Rough figures, taken from calculations and perturbed at random.

With approximate r²SCAN+rVV10 with HSE06 band edges, the E_v(Mo0.75W0.25Se2) - E_v(PtSeTe) for the PtSeTe/Mo0.75W0.25Se2 vdW heterojunction (remark: this method failed a lab check: barrier for holes) is -0.3 eV.
Here the E_v(Bi2Se3) - E_v(SnS2) for the SnS2/Bi2Se3 vdW heterojunction (remark: this method failed a lab check: barrier for holes) is given by approximate r²SCAN+rVV10 with HSE06 band edges as 0.98 eV.
Approximate r²SCAN+rVV10 with HSE06 band edges puts the E_v(Mo0.25W0.75S2) - E_v(PbI2) for the PbI2/Mo0.25W0.75S2 vdW heterojunction (remark: this method failed a lab check: barrier for holes) at about 0.4 eV.
The approximate r²SCAN+rVV10 with HSE06 band edges prediction for the E_v(WSTe) - E_v(ZrSe2) of the ZrSe2/WSTe vdW heterojunction (remark: unreliable, as it has next to no gap; this method failed a lab check: barrier for holes) is 0.77 eV.
In the case of Mg(OH)2 on InSe (remark: this method failed a lab check: barrier for holes), the E_v(InSe) - E_v(Mg(OH)2) from approximate r²SCAN+rVV10 with HSE06 band edges is about -0.8 eV.
For the E_v(MoSe2) - E_v(Mo0.25W0.75Te2) of the Mo0.25W0.75Te2/MoSe2 vdW heterojunction (remark: this method failed a lab check: barrier for holes), approximate r²SCAN+rVV10 with HSE06 band edges yields about -0.46 eV.
The E_v(BiTeI) - E_v(WSeTe) that approximate r²SCAN+rVV10 with HSE06 band edges assigns to the WSeTe/BiTeI vdW heterojunction (remark: unreliable, as it has next to no gap; this method failed a lab check: barrier for holes) is about -1.19 eV.
Density functional theory with approximate r²SCAN+rVV10 with HSE06 band edges puts the E_v(WTeS) - E_v(WSeTe) for the WSeTe/WTeS vdW heterojunction (remark: this method failed a lab check: barrier for holes) at -1.64 eV.
For the MgPSe3/MoSi2N4 vdW heterojunction (remark: this method failed a lab check: barrier for holes), we find the approximate r²SCAN+rVV10 with HSE06 band edges E_v(MoSi2N4) - E_v(MgPSe3) to be about 0.62 eV.
With exchange and correlation described by approximate r²SCAN+rVV10 with HSE06 band edges, the E_v(MoSe2) - E_v(MoSeTe) for the MoSeTe/MoSe2 vdW heterojunction (remark: this method failed a lab check: barrier for holes) is about -0.47 eV.
